Predictions of a model fitted to DFT (not simulated directly).

Q: What does ML-r2SCAN meta-GGA give for Ca2V4SnSi3 (P-4m2)?
A: The energy of the lowest-lying plasmon is 16.3 eV.